{"formula": "Sr3Mg2In4", "sg": "P-6m2, no. 187", "xc": "ML-r2SCAN", "stiffness coefficient c12 [GPa]": 23}